Estimates, from a fitted model

Columns: ML-estimated highest phonon frequency [cm⁻¹]; ML-estimated Debye temperature [K]
TeAsAu = 210, 178
O7Si2Zn3 = 1000, 457
As0.97P0.03 = 320, 250
SrLuVGa2O8 = 930, 366
CaZr(GeO3)3 = 910, 457
MnAl2Te4 = 320, 199
LuHS = 980, 352
Sb0.98Au0.02 = 150, 203